To the reader: each result here is what a machine-learned model estimates the named functional would give, not a calculation or measurement. Some random noise has been added.

ML-estimated HSE06 hybrid DFT puts the total association energy (energy released when the vacancy and all dopants come together, all species neutral) for the vacancy-centred TeN3V cluster in diamond cubic Si (Fd-3m) at 10.6 eV.
The complex binding energy (> 0 is attractive) for neutral pair from neutral constituents obtained with ML-estimated HSE06 hybrid DFT for a S–P defect pair (S_i–P_Si) in elemental silicon-I is about 0.6 eV.
What does ML-estimated HSE06 hybrid DFT give for the binding energy Eb (neutral defects, positive means attraction) of the (V_Si + Au_i) complex in zinc-blende SiGe (ordered mixed crystal)? about 3.64 eV.
With the ML-estimated HSE06 hybrid DFT functional, the trap binding energy (last interstitial only, all species neutral, positive if trapped) for Si containing a single vanadium interstitial attached to a vacancy decorated with four Se on adjacent substitutional sites works out to 0.2 eV.
Note on the copper/silicon(100) heterointerface hosting one Mn atom in an interstitial position (remark: an idealized interface): bulk-to-interface segregation energy with ML-estimated r2SCAN meta-GGA is about -1.9 eV.
In the case of H on C's site next to interstitial Mn in 3C-SiC (F-43m), the pair binding energy (neutral defects, positive = bound) from ML-estimated HSE06 hybrid DFT is 4.4 eV.
Our ML-estimated HSE06 hybrid DFT estimate of the interstitial trapping energy (energy before capture minus energy after, neutral charge states throughout) for a dopant-vacancy complex of composition S4V in diamond cubic Si (Fd-3m, cubic) with interstitial Zr attached is 1.99 eV.
As for magnesium(0001)/W-terminated ditungsten boride (001) with 3.8e14 Ti atoms per square centimetre between film and substrate (remark: this method has passed no lab check, and failed one on pairs that react), the work of separation (relaxed separated slabs minus the joined interface, per unit area, with the impurity on its preferred side) with ML-estimated r2SCAN+rVV10 comes out at 2.5 J m⁻².
